Machine-learning estimates, not calculations

With surrogate r2SCAN+rVV10, we obtain for perovskite Ti$_{3}$AlC(110) deposited on cubic BaSnO$_{3}$(110) (remark: this method failed a lab check: work of separation) an interface separation energy of 3.9 J m-2.